{"compound": "Na2S2Zn", "space_group": "Ibam", "method": "ML-DFT (r2SCAN)", "electronic dielectric constant": 4.02}